# ML estimates for materials that may not exist

Compound	Space group	Functional	Resistivity–mean free path product along the worst axis [×10⁻¹⁶ Ω m²]
Zr-Ni-Ru compound ZrNiRu2	P4/mmm	ML-r2SCAN	8